Surrogate-model predictions

We ran ML-predicted HSE06 on an As atom occupying an O site next to Mg in place of one Al atom in corundum (Al2O3) and found that its pair binding energy at total charge +3 is 2.6 eV.